ML-r²SCAN+rVV10 gives the B-terminated rhombohedral MoB2-type MoB2(0001)–Ta(110) interface (remark: this method failed a lab check) a reversible work per unit area to separate the interface into two free surfaces of 5.9 J/m^2.